Estimated by a model fitted to DFT

Q: What does ML-predicted r2SCAN+rVV10 give for P6/mmm LaGa2(10-12) on P-4m2 AlInAs2(001) [zincblende (100)] (remark: this method failed a lab check: work of separation)?
A: The W_sep is 1.88 J/m2.

Q: What does ML-predicted r2SCAN+rVV10 give for a Hf5Si3(10-10)/ilmenite-type CaSnO3(10-14) stack (remark: this method failed a lab check: work of separation)?
A: The W_sep is 3.25 J/m2.